KNbO₃/BaSnO₃, coherently strained to (001)-oriented BaSnO₃; an ML model of a dielectric-dependent hybrid+SOC (remark: this method failed a lab check); band offset VBM(KNbO₃) − VBM(BaSnO₃): 0.66 eV
KSb₀.₅Nb₀.₅O₃/Ba₀.₅Sr₀.₅Sn₀.₇₅Ge₀.₂₅O₃, coherently strained to (001)-oriented KTaO₃; an ML model of a dielectric-dependent hybrid+SOC (remark: this method failed a lab check); band offset VBM(KNb₀.₅Sb₀.₅O₃) − VBM(Ba₀.₅Sr₀.₅Sn₀.₇₅Ge₀.₂₅O₃): -0.07 eV
PbTiO₃/NaSb₀.₇₅Ta₀.₂₅O₃, coherently strained to (001)-oriented PbHf₀.₅Ge₀.₅O₃; an ML model of a dielectric-dependent hybrid+SOC (remark: this method failed a lab check); band offset VBM(PbTiO₃) − VBM(NaTa₀.₂₅Sb₀.₇₅O₃): 1.70 eV
K0.5Na0.5NbO3/KTa0.25Nb0.75O3 on K0.5Na0.5TaO3(001); an ML model of a dielectric-dependent hybrid+SOC (remark: this method failed a lab check); band offset VBM(K₀.₅Na₀.₅NbO₃) − VBM(KTa₀.₂₅Nb₀.₇₅O₃): 0.06 eV
PbTi₀.₅Zr₀.₅O₃/LaInO₃, coherently strained to (001)-oriented LaInO₃; an ML model of a dielectric-dependent hybrid+SOC (remark: this method failed a lab check); band offset VBM(PbZr₀.₅Ti₀.₅O₃) − VBM(LaInO₃): 0.76 eV
KNbO₃/SrZrO₃, coherently strained to (001)-oriented LaScO₃; an ML model of a dielectric-dependent hybrid+SOC (remark: this method failed a lab check); band offset VBM(KNbO₃) − VBM(SrZrO₃): 0.65 eV
BaTiO₃/PbZrO₃, coherently strained to (001)-oriented Ba₀.₅Pb₀.₅TiO₃; an ML model of a dielectric-dependent hybrid+SOC (remark: this method failed a lab check); band offset VBM(BaTiO₃) − VBM(PbZrO₃): -0.57 eV
LaSc₀.₂₅Ga₀.₇₅O₃/SrSnO₃, coherently strained to (001)-oriented SrTiO₃; an ML model of a dielectric-dependent hybrid+SOC (remark: this method failed a lab check); band offset VBM(LaGa₀.₇₅Sc₀.₂₅O₃) − VBM(SrSnO₃): 0.70 eV
BaTiO3/K0.5Ag0.5Ta0.75Sb0.25O3 on Ba0.5Ca0.5HfO3(001); an ML model of a dielectric-dependent hybrid+SOC (remark: this method failed a lab check); band offset VBM(BaTiO₃) − VBM(K₀.₅Ag₀.₅Ta₀.₇₅Sb₀.₂₅O₃): 0.32 eV
KNbO3/Sr0.5Pb0.5HfO3 on SrTiO3(001); an ML model of a dielectric-dependent hybrid+SOC (remark: this method failed a lab check); band offset VBM(KNbO₃) − VBM(Sr₀.₅Pb₀.₅HfO₃): -1.01 eV
Na₀.₅K₀.₅TaO₃/LaSc₀.₇₅Al₀.₂₅O₃, coherently strained to (001)-oriented LaInO₃; an ML model of a dielectric-dependent hybrid+SOC (remark: this method failed a lab check); band offset VBM(K₀.₅Na₀.₅TaO₃) − VBM(LaAl₀.₂₅Sc₀.₇₅O₃): 0.07 eV
La₀.₅Bi₀.₅Al₀.₅Sc₀.₅O₃/LaScO₃, coherently strained to (001)-oriented SrHf₀.₅Ti₀.₅O₃; an ML model of a dielectric-dependent hybrid+SOC (remark: this method failed a lab check); band offset VBM(La₀.₅Bi₀.₅Al₀.₅Sc₀.₅O₃) − VBM(LaScO₃): 0.51 eV
KNb₀.₇₅Ta₀.₂₅O₃/Sr₀.₅Pb₀.₅Hf₀.₅Ti₀.₅O₃, coherently strained to (001)-oriented KNb₀.₂₅Sb₀.₇₅O₃; an ML model of a dielectric-dependent hybrid+SOC (remark: this method failed a lab check); band offset VBM(KTa₀.₂₅Nb₀.₇₅O₃) − VBM(Sr₀.₅Pb₀.₅Hf₀.₅Ti₀.₅O₃): -1.01 eV
PbZrO₃/BiScO₃, coherently strained to (001)-oriented Sr₀.₅Pb₀.₅Hf₀.₅Sn₀.₅O₃; an ML model of a dielectric-dependent hybrid+SOC (remark: this method failed a lab check); band offset VBM(PbZrO₃) − VBM(BiScO₃): 0.12 eV
KSbO₃/Bi₀.₅La₀.₅ScO₃, coherently strained to (001)-oriented K₀.₅Ag₀.₅NbO₃; an ML model of a dielectric-dependent hybrid+SOC (remark: this method failed a lab check); band offset VBM(KSbO₃) − VBM(La₀.₅Bi₀.₅ScO₃): -1.29 eV
Sr₀.₅Ba₀.₅HfO₃/CaSn₀.₇₅Hf₀.₂₅O₃, coherently strained to (001)-oriented KNbO₃; an ML model of a dielectric-dependent hybrid+SOC (remark: this method failed a lab check); band offset VBM(Ba₀.₅Sr₀.₅HfO₃) − VBM(CaHf₀.₂₅Sn₀.₇₅O₃): 0.27 eV
LaAlO₃/Y₀.₅La₀.₅AlO₃, coherently strained to (001)-oriented SrTiO₃; an ML model of a dielectric-dependent hybrid+SOC (remark: this method failed a lab check); band offset VBM(LaAlO₃) − VBM(La₀.₅Y₀.₅AlO₃): 0.21 eV
Ca₀.₅Sr₀.₅SnO₃/Sr₀.₅Pb₀.₅Hf₀.₅Ti₀.₅O₃, coherently strained to (001)-oriented BiAl₀.₇₅Ga₀.₂₅O₃; an ML model of a dielectric-dependent hybrid+SOC (remark: this method failed a lab check); band offset VBM(Sr₀.₅Ca₀.₅SnO₃) − VBM(Sr₀.₅Pb₀.₅Hf₀.₅Ti₀.₅O₃): -1.84 eV
β-Al₀.₂₅In₀.₂₅Ga₁.₅O₃/β-Ga₀.₇₅Al₁.₂₅O₃, coherently strained to (2̄01)-oriented β-Al₁.₂₅Ga₀.₇₅O₃; an ML model of a dielectric-dependent hybrid+SOC (remark: this method failed a lab check); band offset VBM(β-Al₀.₂₅In₀.₂₅Ga₁.₅O₃) − VBM(β-Al₁.₂₅Ga₀.₇₅O₃): 0.49 eV
AgSbO₃/SrZrO₃, coherently strained to (001)-oriented LSAT; an ML model of a dielectric-dependent hybrid+SOC (remark: this method failed a lab check); band offset VBM(AgSbO₃) − VBM(SrZrO₃): 0.96 eV
β-Al₀.₅In₀.₂₅Ga₁.₂₅O₃/β-In₀.₅Al₀.₅GaO₃, coherently strained to (010)-oriented β-Al₀.₂₅Ga₁.₇₅O₃; an ML model of a dielectric-dependent hybrid+SOC (remark: this method failed a lab check); band offset VBM(β-Al₀.₅In₀.₂₅Ga₁.₂₅O₃) − VBM(β-Al₀.₅In₀.₅GaO₃): -0.13 eV
SrSnO₃/Sr₀.₅Ba₀.₅ZrO₃, coherently strained to (001)-oriented BaSn₀.₅Ti₀.₅O₃; an ML model of a dielectric-dependent hybrid+SOC (remark: this method failed a lab check); band offset VBM(SrSnO₃) − VBM(Ba₀.₅Sr₀.₅ZrO₃): -0.20 eV
β-Al1.25Ga0.75O3/β-In0.25Ga1.75O3 on β-Al0.5Ga1.5O3(−201); an ML model of a dielectric-dependent hybrid+SOC (remark: this method failed a lab check); band offset VBM(β-Al₁.₂₅Ga₀.₇₅O₃) − VBM(β-In₀.₂₅Ga₁.₇₅O₃): -0.45 eV
β-Ga₁.₅Al₀.₅O₃/β-AlGa₀.₅In₀.₅O₃, coherently strained to (2̄01)-oriented β-Al₀.₇₅Ga₁.₂₅O₃; an ML model of a dielectric-dependent hybrid+SOC (remark: this method failed a lab check); band offset VBM(β-Al₀.₅Ga₁.₅O₃) − VBM(β-AlIn₀.₅Ga₀.₅O₃): -0.34 eV
β-AlGaO₃/β-Ga₁.₂₅Al₀.₇₅O₃, coherently strained to (010)-oriented β-In₀.₂₅Ga₁.₇₅O₃; an ML model of a dielectric-dependent hybrid+SOC (remark: this method failed a lab check); band offset VBM(β-AlGaO₃) − VBM(β-Al₀.₇₅Ga₁.₂₅O₃): -0.03 eV
β-In0.25Ga1.75O3/β-Al0.75Ga1.25O3 on β-Al0.25Ga1.75O3(010); an ML model of a dielectric-dependent hybrid+SOC (remark: this method failed a lab check); band offset VBM(β-In₀.₂₅Ga₁.₇₅O₃) − VBM(β-Al₀.₇₅Ga₁.₂₅O₃): -0.05 eV
β-Ga₀.₇₅Al₁.₂₅O₃/β-Al₀.₂₅In₀.₂₅Ga₁.₅O₃, coherently strained to (001)-oriented β-Al₁.₅In₀.₅O₃; an ML model of a dielectric-dependent hybrid+SOC (remark: this method failed a lab check); band offset VBM(β-Al₁.₂₅Ga₀.₇₅O₃) − VBM(β-Al₀.₂₅In₀.₂₅Ga₁.₅O₃): -0.21 eV
β-Ga₁.₅Al₀.₅O₃/β-Ga₀.₇₅Al₁.₂₅O₃, coherently strained to (010)-oriented β-AlIn₀.₅Ga₀.₅O₃; an ML model of a dielectric-dependent hybrid+SOC (remark: this method failed a lab check); band offset VBM(β-Al₀.₅Ga₁.₅O₃) − VBM(β-Al₁.₂₅Ga₀.₇₅O₃): 0.16 eV
PbTi₀.₇₅Zr₀.₂₅O₃/CaHfO₃, coherently strained to (001)-oriented LaScO₃; an ML model of a dielectric-dependent hybrid+SOC (remark: this method failed a lab check); band offset VBM(PbZr₀.₂₅Ti₀.₇₅O₃) − VBM(CaHfO₃): 1.36 eV
Ag₀.₅K₀.₅NbO₃/PbTi₀.₅Sn₀.₅O₃, coherently strained to (001)-oriented SrTiO₃; an ML model of a dielectric-dependent hybrid+SOC (remark: this method failed a lab check); band offset VBM(K₀.₅Ag₀.₅NbO₃) − VBM(PbSn₀.₅Ti₀.₅O₃): -0.39 eV
YLuO₃/SrTi₀.₇₅Sn₀.₂₅O₃, coherently strained to (001)-oriented YInO₃; an ML model of a dielectric-dependent hybrid+SOC (remark: this method failed a lab check); band offset VBM(YLuO₃) − VBM(SrSn₀.₂₅Ti₀.₇₅O₃): 0.32 eV
β-Al0.75Ga1.25O3/β-AlIn0.5Ga0.5O3 on β-Al0.75In0.5Ga0.75O3(−201); an ML model of a dielectric-dependent hybrid+SOC (remark: this method failed a lab check); band offset VBM(β-Al₀.₇₅Ga₁.₂₅O₃) − VBM(β-AlIn₀.₅Ga₀.₅O₃): -0.19 eV